# Predictions of a model fitted to DFT for possibly hypothetical materials (not calculations)

With ML-HSE06+SOC, we obtain for the interface of InAs with MgS0.4375Se0.5625, (110) orientation, at the in-plane lattice constant of In0.54Al0.46As (remark: this method failed a lab check) a valence band offset ΔE_v (positive if lower in MgS0.4375Se0.5625) of 2.16 eV.

Calculations on In0.3125Ga0.6875As0.4375Sb0.5625/GaAs0.875Sb0.125 on AlAs0.125Sb0.875(001) with ML-HSE06+SOC (remark: this method failed a lab check) yield a valence band offset ΔE_v (positive if lower in GaAs0.875Sb0.125) of 0.00 eV.

With ML-HSE06+SOC, we obtain for the interface of MgS0.875Se0.125 with Hg0.125Zn0.875Se, (001) orientation, at the in-plane lattice constant of In0.625Ga0.375P (remark: this method failed a lab check) a valence band offset ΔE_v (positive if lower in Hg0.125Zn0.875Se) of -1.47 eV.

Calculations on the interface of In0.25Al0.75N with In0.125Al0.625Ga0.25N, (0001) orientation, at the in-plane lattice constant of AlN with ML-HSE06+SOC (remark: this method failed a lab check) yield a valence band offset ΔE_v (positive if lower in In0.125Al0.625Ga0.25N) of 0.11 eV.

With ML-HSE06+SOC, we obtain for the interface of AlAs0.1875Sb0.8125 with AlSb, (001) orientation, at the in-plane lattice constant of In0.125Ga0.875As (remark: this method failed a lab check) a valence band offset ΔE_v (positive if lower in AlSb) of -0.16 eV.

Calculations on MgS0.75Te0.25/Al0.1875Ga0.8125Sb on ZnTe(001) with ML-HSE06+SOC (remark: this method failed a lab check) yield a valence band offset ΔE_v (positive if lower in Al0.1875Ga0.8125Sb) of -1.87 eV.

With ML-HSE06+SOC, we obtain for In0.625Ga0.375As0.5625P0.4375/Hg0.625Zn0.375Se on GaAs(001) (remark: this method failed a lab check) a valence band offset ΔE_v (positive if lower in Hg0.625Zn0.375Se) of 0.14 eV.

Calculations on the interface of InAs0.375P0.625 with GaSb, (001) orientation, at the in-plane lattice constant of In0.875Al0.125As with ML-HSE06+SOC (remark: this method failed a lab check) yield a valence band offset ΔE_v (positive if lower in GaSb) of -0.85 eV.

Calculations on the interface of Ge0.875Sn0.125 with Si0.21875Ge0.65625Sn0.125, (001) orientation, at the in-plane lattice constant of Si with ML-HSE06+SOC (remark: this method failed a lab check) yield a valence band offset ΔE_v (positive if lower in Si0.21875Ge0.65625Sn0.125) of 0.20 eV.

Calculations on the interface of In0.125Ga0.875As0.4375P0.5625 with Si0.25Ge0.75, (001) orientation, at the in-plane lattice constant of GaAs with ML-HSE06+SOC (remark: this method failed a lab check) yield a valence band offset ΔE_v (positive if lower in Si0.25Ge0.75) of -0.54 eV.

Calculations on In0.5625Ga0.4375As/In0.4375Al0.25Ga0.3125As0.1875Sb0.8125 on In0.625Al0.375As(001) with ML-HSE06+SOC (remark: this method failed a lab check) yield a valence band offset ΔE_v (positive if lower in In0.4375Al0.25Ga0.3125As0.1875Sb0.8125) of -0.67 eV.

With ML-HSE06+SOC, we obtain for the interface of In0.375Ga0.625As0.5625Sb0.4375 with Cd0.875Mg0.125Se, (110) orientation, at the in-plane lattice constant of InAs (remark: this method failed a lab check) a valence band offset ΔE_v (positive if lower in Cd0.875Mg0.125Se) of 1.34 eV.

Calculations on the interface of Al0.3125Ga0.6875N with Mg0.0625Zn0.9375O, (10−10) orientation, at the in-plane lattice constant of GaN with ML-HSE06+SOC (remark: this method failed a lab check) yield a valence band offset ΔE_v (positive if lower in Mg0.0625Zn0.9375O) of -0.21 eV.

With ML-HSE06+SOC, we obtain for the interface of GaP with In0.3125Al0.5Ga0.1875As0.25P0.75, (110) orientation, at the in-plane lattice constant of GaAs (remark: this method failed a lab check) a valence band offset ΔE_v (positive if lower in In0.3125Al0.5Ga0.1875As0.25P0.75) of 0.26 eV.

Calculations on the interface of In0.5Al0.375Ga0.125P with InAs0.3125P0.6875, (001) orientation, at the in-plane lattice constant of GaAs with ML-HSE06+SOC (remark: this method failed a lab check) yield a valence band offset ΔE_v (positive if lower in InAs0.3125P0.6875) of -0.61 eV.

Calculations on In0.625Al0.375As0.4375P0.5625/InAs0.0625P0.9375 on InP(001) with ML-HSE06+SOC (remark: this method failed a lab check) yield a valence band offset ΔE_v (positive if lower in InAs0.0625P0.9375) of 0.03 eV.